# Machine-learning estimates for known or invented materials

thortveitite-structured Y₂Si₂O₇(110) covered by Pt(111) by ML-r2SCAN+rVV10 with HSE06 band edges => n-type Schottky barrier 3.3 eV
CoBe₂CuO₄ (Pnma, #62) by ML-HSE06 => high-frequency dielectric constant ε∞ 4.3
Fr₄SeSCl₆F₆ (Fm3̄m, #225) by ML-r2SCAN+rVV10 => predicted bandgap 2.8 eV
2H delafossite AlAgO₂ by ML-r2SCAN => effective mass of holes 2.0 mₑ